Estimates, from a fitted model

Columns: ML-estimated electrical resistivity [μΩ cm]; ML-estimated modulus of compression [GPa]; ML-estimated Debye temperature θ_D [K]; ML-estimated atomic volume [Å³]
Ti4Pd2O 287 186 312 14.12
IrSn2Li 54 114 259 17.49
Fe4GdSb12 192 91 297 22.3
Y0.2Yb0.8 41.8 19.1 124 39.3
Gd3Sb3Au 130 65 214 27.4
Er3Ge4Ir2 151 125 264 18.98
Sr2GdGePtPb 118 55 196 27.8
Co6Ca (Pm-3m, #221) 26.2 121 383 13.50